Estimates, from a fitted model

For each compound: ML-estimated bulk modulus [GPa]; ML-estimated atomic volume [Å³]; ML-estimated total thermal conductivity [W/(m K)]; ML-estimated Vickers hardness H_V [GPa]
palladium arsenide (Pd7As3) = 150 15.22 10 3.20
Si5Pd4 = 150 14.96 29 8.4
cesium terbium selenide (CsTbSe2) = 39 32.3 1.6 1.64
EuB0.256Pd3C0.064 = 130 16.79 15 3.39
CeVS4 = 57 22.1 1.6 3.00
HoFe3Rh5 = 170 14.86 20 3.94
manganese aluminum palladium fluoride (MnAlPdF9) = 32 12.31 2.5 4.96
KH3O2 = 21 10.47 2.1 1.04
AsRu2 = 220 14.13 5.9 6.9
cerium nickel boride (CeNi3B) = 140 12.68 9 7.1
LuCClO3 = 80 14.48 3.7 3.41
S0.2Se7.8H12Nb8O5 = 56 13.65 3.1 4.12
Sb1.6As0.4Te3 = 37 31.1 1.0 0.66
Nb5S8 = 100 17.81 3.9 5.7
hafnium chromium oxide (Hf4Cr2O) = 160 16.55 2.7 8.0
tetragonal PbLaO2Br (I4/mmm, No. 139) = 52 20.9 1.4 1.94
yttrium ruthenium silicide (YRu4Si12) = 170 14.58 5.7 10.5
tetragonal KAlGe2O6 (I41/a, No. 88) = 59 14.30 3.3 7.7
NH4P4O6Br = 18 13.39 1.8 1.98
zirconium boride (Zr2B) = 130 16.70 28 9.9
copper nickel oxide (CuNi2O4) = 170 9.70 7.8 6.6
chromium hydride (CrH3) = 66 6.75 17 5.5
Si0.9Ir0.1O2 = 53 12.84 5.6 13.0
lithium bismuth telluride (LiBiTe2) = 30 28.9 0.70 0.79